Estimated by a model fitted to DFT

With ML-DFT-HSE06, we obtain for the Cu$_\text{i}$–Ni$_\text{Sn}$ pair in rutile SnO$_2$ in P4$_2$/mnm, #136 a pairing energy for Ni$_\text{Sn}^{2-}$ + Cu$_\text{i}^{+}$ → (Ni$_\text{Sn}$–Cu$_\text{i}$)$^{-}$ (positive if bound) of 1.7 eV.
Calculations on the Ni$_\text{i}$–Sn$_\text{Ga}$ pair in beta-Ga$_2$O$_3$ with estimated DFT-HSE06 (remark: shallow levels aren't counted) yield a (3+/2+) triple donor level above the valence band of 2.04 eV.
With surrogate DFT-HSE06, we obtain for diffusion of interstitial Ge in rhombohedral AlLaO$_3$ (q = 0) a migration barrier of 1.12 eV.
With ML-predicted DFT-HSE06, we obtain for the N$_\text{i}$–F$_\text{i}$ pair in monoclinic HfO$_2$ (remark: shallow levels aren't counted) a (3+/2+) triple donor level above the valence band of 0.38 eV.